Estimates, from a fitted model

# ML-estimated thermal conductivity [W/(m K)]; ML-estimated atomic volume Ω [Å³/atom]; ML-estimated highest phonon frequency [cm⁻¹]; ML-estimated θ_D [kelvins]; ML-estimated energy of formation [eV/atom]
Mn2P5 is 12 13.8 520 690 -0.41
Li₆Eu₂Tl₂GeS₈ is 1.1 21 450 250 -1.37
Cs₃Sb₂I₆Cl₃ is 0.28 42 230 120 -1.16
La₂GeSO₄ is 2.5 16.4 740 360 -3.00
NbFeSn is 8.0 18.0 260 350 -0.15
Lu3Al5Se12 (Ia-3d) is 2.0 24 380 260 -1.44
SrS₃ is 1.8 23 470 290 -1.27
Cs3Pr3RhF15 is 0.8 17.6 530 240 -3.53
Ba₂NaGaS₄ is 1.2 26 370 240 -1.80
CsBr0.5Cl0.5 is 0.76 38 110 160 -2.20
BeGeAs1.5P0.5 is 20 19.0 590 430 -0.24
Al₄GeSe₇ is 1.3 25 420 250 -0.95
Ti₀.₀₄La₀.₉₆B₆.₀₉ is 90 10.2 1200 750 -0.54
Eu(GaO2)2 is 4.1 14.2 750 370 -2.62
NaLu(MoO4)2 is 2.8 13.0 910 330 -2.51
TlCr4.95Ga0.05S8 (C2/m) is 1.8 18.2 400 320 -0.87
P₀.₄Sb₀.₆ is 7.8 25 290 240 -0.03
Ag₈Se₆Ti is 0.27 22 260 160 -0.34
LiAl₂AgGeSe₆ is 0.76 24 430 230 -0.80
Sr₂SiSe₄ is 0.9 28 430 210 -1.61
LiFe0.96Er0.04F4 is 3.4 11.2 630 450 -2.83
HfPtS₄ is 16 20 370 220 -1.04
ZrC₀.₃₉S₀.₆₁ is 27 15.9 500 520 -1.63
Cu0.45Ag0.5In0.75Cr0.25Te2 is 1.0 30 220 160 -0.30
Ag₀.₇₅K₀.₂₅O₁.₈₇ is 3.2 14.3 780 250 -0.28
Cs₂Mg₅Ge₃ is 2.0 28 280 260 -0.37
SrFCaBiS₃ is 1.0 23 350 260 -2.00
ordered K₀.₅Na₁.₅Se is 2.6 27 180 260 -1.26
NaGa2AgS4 (I-42d) is 1.4 22 380 250 -0.90
Ge₀.₁Si₀.₉O₂ is 4.1 12.8 1200 550 -3.02
K₉TlSe₅ is 1.0 36 160 180 -1.22
MgSn₂Al₂ is 10 24 270 270 -0.11